# ML estimates (not first-principles results)

According to ML-r2SCAN+U, Ni2RhSbO6 (R3) (temperature: 300 K) has a κ_lat without phonon-isotope scattering of 20.9 W/m-K.
At the ML-r2SCAN+U level, Ca3Mg2Zn4Cr3O18 (R3) (temperature: 300 K) shows a κ_lat without phonon-isotope scattering of 1.49 W/m-K.
At the ML-r²SCAN level, Li3Nb3MoRu4Ge4 (R3m) (temperature: 300) shows a mean κ_lat at 300 K with no phonon–isotope scattering (r2SCAN phonon BTE) of 20.3 W/m-K.
According to ML-r²SCAN, Sr2RhF7 (P21/c) has a mean κ_lat at 300 K with no phonon–isotope scattering (r2SCAN phonon BTE) of 1.17 W/m-K.
According to ML-r²SCAN, Rb2Li3BO4 (Ibam) has a mean κ_lat at 300 K with no phonon–isotope scattering (r2SCAN phonon BTE) of 2.20 W/m-K.
According to ML-r²SCAN, RbSb2O4(PO4) (C2/c) has a mean κ_lat at 300 K with no phonon–isotope scattering (r2SCAN phonon BTE) of 2.25 W/m-K.
According to ML-r2SCAN+rVV10, ordered CaMg0.5Zn0.5Sn2P4 (I-42m) (temperature: 300) has a mean κ_lat at 300 K with no phonon–isotope scattering (r2SCAN phonon BTE) of 2.79 W/m-K.
At the ML-r²SCAN level, AcCe4Y3IBr3N8 (P4mm) (temperature: 300 K) shows a κ_lat without phonon-isotope scattering of 4.1 W/m-K.
According to ML-r²SCAN, Ba2Zn2Ge2Sb2O5 (P21) (temperature: 300 K) has a κ_lat without phonon-isotope scattering of 1.73 W/m-K.
At the ML-r2SCAN+U level, Ba2Fe2SiO7 (P21) (temperature: 300 K) shows a κ_lat without phonon-isotope scattering of 2.51 W/m-K.
At the ML-r²SCAN level, CoGeS (Pbca) (temperature: 300) shows a mean κ_lat at 300 K with no phonon–isotope scattering (r2SCAN phonon BTE) of 19.4 W/m-K.
According to ML-r2SCAN+rVV10, Sr3ScInS6 (R-3c) (temperature: 300 K) has a κ_lat without phonon-isotope scattering of 2.04 W/m-K.